Nb3B4(001) (Immm)/ZnTe(110) (F-43m)
functional: ML-r²SCAN+rVV10 with HSE06 band edges
remark: this method failed a lab check
electron barrier: 0.99 eV

Sr2MgAl3 [R-3m]
functional: ML-r²SCAN, from the Fermi surface
mean plasma frequency: 4.86 eV

hexagonal Sr2BGeSi2 [P63/mmc]
functional: ML-DFT (r2SCAN)
plasma frequency: 3.93 eV

RbBa2Sr2H9 [R-3m], (10-14) surface
functional: ML-r²SCAN+rVV10
surface energy: 0.47 J/m2

TaNb3In2C2 [P3m1]
functional: ML-r²SCAN+rVV10
shear modulus: 105 GPa

monoclinic GeNb2O6 [P2/m]
functional: ML-DFT (r2SCAN)
formation energy: -2.50 eV/atom

monoclinic SrCuTe2O6 [C2/c]
functional: ML-DFT (r2SCAN)
hole mass: 17.3 m_e

BaSnSi3O9 [P-6c2], P on Sn's site, in the growth that favours it most
functional: ML-r²SCAN with HSE06 band edges
remark: further charges may be stable
formation energy with Fermi level in mid gap: 0.80 eV

orthorhombic MnMgO4(112) surface [Cmcm]
functional: an ML model of the study of adsorption in HSE06+D4 (starting from r²SCAN's structures)
adsorption energy of NH3 by HSE06+D4: -1.32 eV

orthorhombic SnTiS3 [Pnma]
functional: ML-r²SCAN+rVV10
bulk modulus: 35.0 GPa

hexagonal PbRbB [P63mc]
functional: ML-r²SCAN+rVV10
bulk modulus: 27.2 GPa

hexagonal CrLa3Te5(11-20) surface [P63/mcm]
functional: ML-DFT (r2SCAN)
work function: 3.33 eV